Machine-learning estimates, not calculations

With estimated r2SCAN+rVV10, we obtain for Pm-3m VRh3(100) on Fm-3m Ir(100) a work of separation (WoS) of 7.51 J/m2. With estimated r2SCAN+rVV10, we obtain for a P4/mmm MnIr (112)/F-43m GaN (110) junction (remark: this method failed a lab check: work of separation) a work of separation (WoS) of 2.53 J/m2. Calculations on a Fd-3m Ge (111)/P-3m1 TiS2 (0001) junction with estimated r2SCAN+rVV10 yield a work of separation (WoS) of 0.87 J/m2. Calculations on an I4/mcm W5Si3 (100)/I4/mcm Ni2B (101) junction with estimated r2SCAN+rVV10 yield a work of separation (WoS) of 3.49 J/m2. Calculations on a Fm-3m PbSe (110)/Fm-3m SrSe (100) junction with estimated r2SCAN+rVV10 yield a work of separation (WoS) of 0.44 J/m2. Calculations on a Fm-3m NiSi2 (111)/Fm-3m Na2S (111) junction with estimated r2SCAN+rVV10 (remark: this method failed a lab check: work of separation) yield a work of separation (WoS) of 0.39 J/m2. With estimated r2SCAN+rVV10, we obtain for a C2/c V2Se9 (110)/P63/mmc MoS2 (0001) junction a work of separation (WoS) of 0.17 J/m2. Calculations on I41/amd Sn(110) on Fm-3m LaMg3(111) with estimated r2SCAN+rVV10 yield a work of separation (WoS) of 2.19 J/m2. With estimated r2SCAN+rVV10, we obtain for a Cmcm TaB (111)/R3m MoS2 (0001) junction (remark: this method failed a lab check: work of separation) a work of separation (WoS) of 1.01 J/m2. Calculations on Bi (0001) on BN (110) (zinc blende structure) with estimated r2SCAN+rVV10 (remark: this method failed its lab check) yield an interfacial cleavage energy of 0.45 J/m2. Calculations on I4/mmm SrGa4(103) on I4/mmm VNi3(101) with estimated r2SCAN+rVV10 yield a work of separation (WoS) of 3.32 J/m2. With estimated r2SCAN+rVV10, we obtain for a P63/mmc Be (0001)/R-3m Ba3Nb2O8 (0001) junction (remark: this method failed a lab check: work of separation) a work of separation (WoS) of 0.44 J/m2. With estimated r2SCAN+rVV10, we obtain for a P-3m1 CaMg2As2 (0001)/I41/amd BaCu2O2 (100) junction a work of separation (WoS) of 1.3 J/m2. Calculations on P42/mnm V8N(110) on P63/mmc InGaO3(11-20) with estimated r2SCAN+rVV10 (remark: this method failed a lab check: work of separation) yield a work of separation (WoS) of 3.34 J/m2. With estimated r2SCAN+rVV10, we obtain for an I-42m Cu2CdGeTe4 (001)/I-42d CuInTe2 (001) junction a work of separation (WoS) of 0.65 J/m2. With estimated r2SCAN+rVV10, we obtain for I4/mmm ZrAl3(001) on Pm-3m BaNbO3(100) a work of separation (WoS) of 2.43 J/m2. Calculations on a Cmce Ga (001)/Immm Ti3B4 (001) junction with estimated r2SCAN+rVV10 yield a work of separation (WoS) of 2.92 J/m2. With estimated r2SCAN+rVV10, we obtain for Ni (001) on CoSi (001) (FeSi type) (remark: this method has passed no lab check, and failed one on pairs that react) an interfacial cleavage energy of 4.12 J/m2. With estimated r2SCAN+rVV10, we obtain for La (001) on TiSi2 (010) (C54 structure) (remark: this method has passed no lab check, and failed one on pairs that react) an interfacial cleavage energy of 2.79 J/m2. Calculations on a Pm-3m SrZrO3 (100)/F-43m ScPtSb (100) junction with estimated r2SCAN+rVV10 yield a work of separation (WoS) of 1.31 J/m2. With estimated r2SCAN+rVV10, we obtain for a R-3m Bi2Te2Se (0001)/C2/c BiVO4 (010) junction a work of separation (WoS) of 0.29 J/m2. Calculations on Fm-3m NiSi2(111) on P63/mcm Ti5Si3(0001) with estimated r2SCAN+rVV10 yield a work of separation (WoS) of 3.19 J/m2. Calculations on a Fm-3m Pd (111)/Pm-3n V3Sb (110) junction with estimated r2SCAN+rVV10 yield a work of separation (WoS) of 5.31 J/m2. Calculations on a Pbcn V2C (110)/Fd-3m C (110) junction with estimated r2SCAN+rVV10 (remark: this method failed a lab check: work of separation) yield a work of separation (WoS) of 6 J/m2.